## trigonal O9 Sb2 Zn4 (space group P-3c1)
ML-r2SCAN results
average lattice thermal conductivity κL at 300 K without isotope scattering (Boltzmann transport equation, r2SCAN): 4.4 W/(m·K)

## orthorhombic Al2 As3 In1 S1 Zn1 (space group Pmm2), temperature: 300
ML-r2SCAN results
average lattice thermal conductivity κL at 300 K without isotope scattering (Boltzmann transport equation, r2SCAN): 12.8 W/(m·K)

## orthorhombic F2 Ga2 O3 Pt1 (space group Pnma), at a temperature of 300 K
ML-r²SCAN+U results
lattice thermal conductivity without isotope scattering: 12.6 W/(m·K)

## orthorhombic Al2 Mg1 P4 Si1 (space group Pmc2₁), temperature: 300
ML-r²SCAN+rVV10 results
average lattice thermal conductivity κL at 300 K without isotope scattering (Boltzmann transport equation, r2SCAN): 34 W/(m·K)